1. Er contact to AlGaSb2(001): ML-r2SCAN interface energy -2.12 J/m²
2. NiB contact to β-Ga2O3(010): ML-r2SCAN interface energy 1.35 J/m²
3. VSb2 contact to ZnO(10-10): ML-r2SCAN interface energy 0.60 J/m²
4. VNi2Ga contact to CdZnTe2(001): ML-r2SCAN interface energy 0.85 J/m²
5. VZn3 on AlGaSb2(110): ML-r2SCAN interface energy 0.92 J/m²
6. TaIr3 on SiGe(001): ML-r2SCAN interface energy 0.55 J/m²
7. Pt2Ge on diamond(001): ML-r2SCAN interface energy 4.00 J/m²
8. YAu contact to AlN(10-10): ML-r2SCAN interface energy 1.14 J/m²